Machine-learning estimates, not calculations

NbGe2(10-10) (P6222) with a TaSb2(10-1) (C2/m) overlayer was studied in ML-estimated r2SCAN+rVV10, where its ideal work of separation (W_sep) equals 1.52 J/m^2. Within ML-estimated r2SCAN+rVV10, I4/mcm Nb5Ge3(110) on P4132 Nb3Al2C(110) is found to have an ideal work of separation (W_sep) of 4.17 J/m^2. Within ML-estimated r2SCAN+rVV10, V3Ge(110) (Pm-3n) with a Co2B(101) (I4/mcm) overlayer is found to have an ideal work of separation (W_sep) of 5.67 J/m^2. Within ML-estimated r2SCAN+rVV10, C2/m Ni3Sn4(100) on I4/mmm In(101) is found to have an ideal work of separation (W_sep) of 2.1 J/m^2. NdPdBi(110) (F-43m) with a LiBr(110) (Fm-3m) overlayer was studied in ML-estimated r2SCAN+rVV10, where its ideal work of separation (W_sep) equals 0.61 J/m^2. K(110) (Im-3m) with a ThGe(100) (Fm-3m) overlayer was studied in ML-estimated r2SCAN+rVV10, where its ideal work of separation (W_sep) equals 0.65 J/m^2. Within ML-estimated r2SCAN+rVV10, TaN(11-20) (P-6m2) with a V6C5(0001) (P3112) overlayer is found to have an ideal work of separation (W_sep) of 4.42 J/m^2. I4/mcm Fe2B(211) on Pm-3m NiAl(110) was studied in ML-estimated r2SCAN+rVV10, where its ideal work of separation (W_sep) equals 3.63 J/m^2. Within ML-estimated r2SCAN+rVV10, LuNbO4(110) (C2/c) with a Li(100) (Im-3m) overlayer (remark: this method failed a lab check: work of separation) is found to have an ideal work of separation (W_sep) of 1.34 J/m^2. Within ML-estimated r2SCAN+rVV10, TiAl3(001) (I4/mmm) with a HoTl(111) (Pm-3m) overlayer is found to have an ideal work of separation (W_sep) of 2.33 J/m^2. Within ML-estimated r2SCAN+rVV10, Nb3B4(001) (Immm) with a Ni5Ge3(100) (C2) overlayer is found to have an ideal work of separation (W_sep) of 4.82 J/m^2. Within ML-estimated r2SCAN+rVV10, Pr2O2S(0001) (P-3m1) with a W2C(101) (Pbcn) overlayer (remark: this method failed a lab check: work of separation) is found to have an ideal work of separation (W_sep) of 2.06 J/m^2. Within ML-estimated r2SCAN+rVV10, Pm-3m HoTl(110) on Pmmn Cu3Sn(100) is found to have an ideal work of separation (W_sep) of 2.09 J/m^2. Within ML-estimated r2SCAN+rVV10, Ca2GeO4(010) (Pnma) with a Hf3Ge(100) (P42/n) overlayer (remark: this method failed a lab check: work of separation) is found to have an ideal work of separation (W_sep) of 2.53 J/m^2. Pm-3m TbZn(100) on P4/nmm BaHfN2(001) was studied in ML-estimated r2SCAN+rVV10 (remark: this method failed a lab check: work of separation), where its ideal work of separation (W_sep) equals 1.4 J/m^2. ZnTe(100) (F-43m) with a CuAlTe2(001) (I-42d) overlayer was studied in ML-estimated r2SCAN+rVV10, where its ideal work of separation (W_sep) equals 2.09 J/m^2. Within ML-estimated r2SCAN+rVV10, P63/mmc Zr(10-10) on Cmcm BaPd(010) is found to have an ideal work of separation (W_sep) of 1.77 J/m^2. Within ML-estimated r2SCAN+rVV10, KDyS2(10-14) (R-3m) with a ScAl3(110) (Pm-3m) overlayer (remark: this method failed a lab check: work of separation) is found to have an ideal work of separation (W_sep) of 1.03 J/m^2. NiSi(011) (Pnma) with a PtTe(0001) (R-3m) overlayer was studied in ML-estimated r2SCAN+rVV10, where its ideal work of separation (W_sep) equals 1.03 J/m^2. YB12(110) (Fm-3m) with an InTe(100) (Fm-3m) overlayer was studied in ML-estimated r2SCAN+rVV10, where its ideal work of separation (W_sep) equals 1.44 J/m^2. Within ML-estimated r2SCAN+rVV10, InSe(0001) (P63/mmc) with a ScAl3(100) (Pm-3m) overlayer (remark: this method failed a lab check: work of separation) is found to have an ideal work of separation (W_sep) of 0.67 J/m^2. Within ML-estimated r2SCAN+rVV10, RuSe2(100) (Pa-3) with a FePt(001) (P4/mmm) overlayer (remark: this method failed a lab check: work of separation) is found to have an ideal work of separation (W_sep) of 2.44 J/m^2. Within ML-estimated r2SCAN+rVV10, CsAu(110) (Pm-3m) with a Pt(100) (Fm-3m) overlayer (remark: this method failed a lab check: work of separation) is found to have an ideal work of separation (W_sep) of 1.67 J/m^2. Mg(0001) (P63/mmc) with a Cu6Sn5(110) (C2/c) overlayer was studied in ML-estimated r2SCAN+rVV10, where its ideal work of separation (W_sep) equals 1.58 J/m^2. R-3m PdCoO2(0001) on R-3c IrF3(10-14) was studied in ML-estimated r2SCAN+rVV10 (remark: this method failed a lab check: work of separation), where its ideal work of separation (W_sep) equals 3.07 J/m^2. Within ML-estimated r2SCAN+rVV10, BaHI(001) (P4/nmm) with a NbN(100) (Fm-3m) overlayer (remark: this method failed a lab check: work of separation) is found to have an ideal work of separation (W_sep) of 0.36 J/m^2. Na3P(0001) (P63/mmc) with a TiSi2(010) (Fddd) overlayer was studied in ML-estimated r2SCAN+rVV10 (remark: this method failed a lab check: work of separation), where its ideal work of separation (W_sep) equals 1.27 J/m^2. Within ML-estimated r2SCAN+rVV10, I-42m Zr3GeO8(001) on P212121 ZnO2H2(001) is found to have an ideal work of separation (W_sep) of 1.61 J/m^2. Fm-3m NaI(110) on Pnma SnS(100) was studied in ML-estimated r2SCAN+rVV10, where its ideal work of separation (W_sep) equals 0.26 J/m^2. K2O(111) (Fm-3m) with a NiGe(101) (Pnma) overlayer was studied in ML-estimated r2SCAN+rVV10 (remark: this method failed a lab check: work of separation), where its ideal work of separation (W_sep) equals 0.67 J/m^2. Mn5Ge3(10-10) (P63/mcm) with a Ti5Si3(10-10) (P63/mcm) overlayer was studied in ML-estimated r2SCAN+rVV10, where its ideal work of separation (W_sep) equals 3.95 J/m^2. Within ML-estimated r2SCAN+rVV10, LiCl(100) (Fm-3m) with a NbO(100) (Pm-3m) overlayer (remark: this method failed a lab check: work of separation) is found to have an ideal work of separation (W_sep) of 0.53 J/m^2.